Approximate values: calculated results with some random noise added.

Note that the approximate hybrid DFT (HSE06) (0 0 1) in-plane migration barrier for Ruᵢ migration in BN (P6₃/mmc, #194, hexagonal, 1+ charge state, unpaired electrons: 1) (remark: If the spin changes on the way, to 3 unpaired electrons, the barrier in r2SCAN could be as low as 1.15 eV; If the spin changes on the way, to 3 unpaired electrons, the barrier in HSE06 could be as low as 1.23 eV) is about 1.42 eV.
The approximate hybrid DFT (HSE06) functional places the migration barrier for 3D percolation for Caᵢ migration in TiO₂ (I4₁/amd, #141, anatase, 2+ charge state) at 1.02 eV.
The approximate hybrid DFT (HSE06) value of the migration barrier for 3D percolation for Fᵢ migration in SiC (F4̄3m, #216, 3C, 1- charge state) (remark: At the lowest form or the saddle a carrier is only weakly bound, and spreads over much of the supercell; At the highest saddle the closed shell isn't the lowest electronic state) is 3.3 eV.
For Cl migration by the vacancy mechanism in LaAlO3 (R-3c, rhombohedral, on O's site, paired with a vacancy of O, charge +3) (remark: The guest and the vacancy have formal charges of one sign, so they may repel, and be kept together only by the definition), the migration barrier for 3D percolation expected from approximate DFT (r2SCAN) is about 0.68 eV.
With approximate hybrid DFT (HSE06), the [1 2 1̄] migration barrier for V(Al)-mediated Zn(Al) diffusion in Al₂O₃ (R3̄c, #167, corundum, 4- charge state) (remark: The guest and the vacancy have formal charges of one sign, so they may repel, and be kept together only by the definition) is about 1.87 eV.
If you need the migration barrier for 3D percolation for Feᵢ migration in Y₂O₃ (Ia3̄, #206, bixbyite, neutral charge state, unpaired electrons: 2), approximate DFT (r2SCAN) gives about 0.9 eV.
Our approximate DFT (r2SCAN) estimate of the migration barrier for 3D percolation for vanadium migration by the interstitial mechanism in GaSb (F-43m, zinc-blende, charge +1, unpaired electrons: 4) (remark: In r2SCAN, at the lowest form, a mostly filled level lies 0.12 eV above the host's conduction edge, so with that method's gap the defect may not hold this charge there) is about 0.7 eV.
As for H migration by the interstitial mechanism in AlAs (F-43m, zinc-blende, charge -1), the migration barrier for 3D percolation with approximate DFT (r2SCAN) comes out at about 1.33 eV.
For La migration by the vacancy mechanism in AlN (P63mc, wurtzite, on Al's site, paired with a vacancy of Al, charge -3), we find the approximate DFT (r2SCAN) (0 0 1) in-plane migration barrier to be about 3.5 eV.
Approximate hybrid DFT (HSE06) puts the migration barrier for 3D percolation for Cu migration by the vacancy mechanism in ZnTe (F-43m, zinc-blende, on Zn's site, paired with a vacancy of Zn, charge -2, unpaired electrons: 1) (remark: At the lowest form or the saddle a carrier is only weakly bound, and spreads over much of the supercell) at about 1.2 eV.
Next is Cuᵢ migration in ZrO₂ (P2₁/c, #14, monoclinic, 2+ charge state, unpaired electrons: 1), where approximate hybrid DFT (HSE06) puts the migration barrier for 3D percolation at 2.96 eV.
When Ruᵢ migration in YOF (R3̄m, #166, rhombohedral, 1+ charge state, unpaired electrons: 1) (remark: The lowest form's or the saddle's largest moves, in the smaller cell and then in HSE06, add up to over 0.8 Å, so HSE06's value is less sure) is treated with approximate hybrid DFT (HSE06), the (0 0 1) in-plane migration barrier is 3.5 eV.
Our approximate hybrid DFT (HSE06) estimate of the migration barrier for 3D percolation for Hᵢ migration in Cu₂O (Pn3̄m, #224, cuprite, 1+ charge state) is 0.40 eV.
For a system consisting of Kᵢ migration in MoS₂ (P6₃/mmc, #194, bulk 2H, 1+ charge state) (remark: r2SCAN's barrier changed by -0.35 eV from the smaller supercell to the larger, so it may not be converged in the cell's size), the approximate DFT (r2SCAN) (0 0 1) in-plane migration barrier is 1.46 eV.
